{"compound": "CuAsO4", "space_group": "I-4", "method": "ML-r2SCAN", "estimated least direct gap [eV]": 1.1}
{"compound": "LaScHfPt2", "space_group": "I-4m2", "method": "ML-r2SCAN", "interband ε2 (0.75 eV)": 33}
{"compound": "InIr3Bi", "space_group": "Imma", "method": "ML-r2SCAN", "resistivity times mean free path [×10⁻¹⁶ Ω m²]": 21}
{"compound": "Mg2CoB2O6", "space_group": "P21/c", "method": "ML-r2SCAN+U", "log moment slope with log volume": 0.0}